These notes report only estimates from a machine-learned model of what the named methods would give, not calculations or measurements. Some random noise has been added.

We consider the Au(111)/SrO-ended SrTiO3(001) (cubic perovskite structure) stack with S at 1/3 monolayer coverage between the layers (remark: not checked against measurements), for which the ML-predicted r2SCAN interfacial work of separation (both surfaces relaxed, impurity retained by the one that binds it more strongly) is about 0.3 J/m2.
With exchange and correlation described by ML-predicted r2SCAN+rVV10, the separation energy per unit area (after relaxation, impurity kept on the side that minimizes the energy) for IrO2(100) (rutile structure) coated with CuPd(110), with 8.3e14 S atoms per square centimetre at the boundary (remark: this method has passed no lab check, and failed one on pairs that react) is about 1.5 J/m2.
Turning to the Sn(100)/PtSi(111) (MnP structure) stack with 3.8 atoms of O per square nanometre between the layers (remark: not checked against measurements), the ML-predicted r2SCAN relaxed interfacial work of separation amounts to 1.2 J/m².
The short answer is that the ML-predicted r2SCAN relaxed work of adhesion for an interface holding Mg at 1/3 monolayer coverage between W(110) and SrO-ended SrTiO3(001) (cubic perovskite structure) (remark: not checked against measurements) is about 1.32 J/m2.
For a film of CuAu(101) on TaB(111) (CrB structure) with 7.4 atoms/nm² of F at the interface (remark: this method has passed no lab check, and failed one on pairs that react), the relaxed separation work at the ML-predicted r2SCAN+rVV10 level of theory is about 0.8 J/m².
ML-predicted r2SCAN+rVV10 | HfC(001) (rock salt structure) coated with La(111), with 12.8 C atoms per square nanometre at the boundary (remark: this method has passed no lab check, and failed one on pairs that react) | work of separation | 1.32 J/m2
Turning to the interface between In(101) and tetragonal zirconia-type HfO2(001) containing H at 13.6 atoms per nm² (remark: not checked against measurements), the ML-predicted r2SCAN work of adhesion (energy per area to part the interface into relaxed surfaces, leaving the impurity where the energy is lower) amounts to 0.02 J/m2.
For a system consisting of K(110) on B-ended CuAl2-type Ta2B(001) with 4.5e14 S atoms per square centimetre where the two meet (remark: not checked against measurements), the ML-predicted r2SCAN relaxed work of separation (cost per unit area of detaching the film, with the impurity on the more favourable face) is 0.8 J/m².
ML-predicted r2SCAN separation energy per unit area (after relaxation, impurity kept on the side that minimizes the energy) for an overlayer of Cr(110) on B-type pentoxide-type Ta2O5(111) with an amount of F equivalent to 1/3 ML at the buried interface (remark: not checked against measurements): 0.6 J/m2.
Applied to B-ended MgB2(0001) (aluminium diboride structure) covered first with 11.2 atoms/nm² of B and then with TiN(001) (remark: this method has passed no lab check, and failed one on pairs that react), ML-predicted r2SCAN+rVV10 gives the relaxed work of adhesion as about 2.3 J/m².
For a film of Bi(0001) on Pd2Si(0001) (Fe2P structure) with F at 1.89 monolayer coverage at the interface (remark: not checked against measurements), the work of separation at the ML-predicted r2SCAN level of theory is 0.0 J/m².
Using ML-predicted r2SCAN, we find that the work of adhesion (energy per area to part the interface into relaxed surfaces, leaving the impurity where the energy is lower) for the W(110)/Si-ended CoSi(111) (FeSi structure) boundary decorated with 1.3e15 atoms/cm² of Ti (remark: not checked against measurements) is 4.64 J/m2.
The value we adopt for the ML-predicted r2SCAN work of adhesion (energy per area to part the interface into relaxed surfaces, leaving the impurity where the energy is lower) of K(110) on rock salt-type TiN(110) with 4.4e14 N atoms per square centimetre trapped beneath the film (remark: not checked against measurements) is 1.65 J/m2.
In this work, the relaxed adhesion energy (work per area to split the interface, minimized over which surface keeps the impurity) for NaF(001) (rock salt structure) covered first with 2.6e14 H atoms per square centimetre and then with In(101) (remark: not checked against measurements) at the ML-predicted r2SCAN level is 0.1 J/m².
At the ML-predicted r2SCAN level, the work of separation after relaxation for CuAu(101) on LiF(001) (rock salt structure) with Mn at a dose of 1.3e15 cm^-2 where the two meet (remark: not checked against measurements) is 0.9 J/m2.
System: Sb(0001) deposited over 9.7 atoms of S per square nanometre on NaCl(001) (rock salt structure) (remark: this method failed a lab check: a work of adhesion's change between two substrates); functional: ML-predicted r2SCAN+rVV10; relaxed separation work (lower of the values for leaving the impurity on the film or on the substrate): about 0.2 J/m².
System: RuAl(110) on MoC(10-10) (tungsten carbide structure) with 4.1e14 Al atoms per square centimetre where the two meet (remark: not checked against measurements); functional: ML-predicted r2SCAN; relaxed adhesion energy (work per area to split the interface, minimized over which surface keeps the impurity): about 1.7 J/m2.
ML-predicted r2SCAN+rVV10 puts the work of adhesion (energy per area to part the interface into relaxed surfaces, leaving the impurity where the energy is lower) for an overlayer of Nb(110) on tetragonal zirconia-type HfO2(101) with Cr at a coverage of 0.44 ML at the buried interface (remark: this method failed a lab check: a work of adhesion's change between two substrates) at 1.49 J/m2.
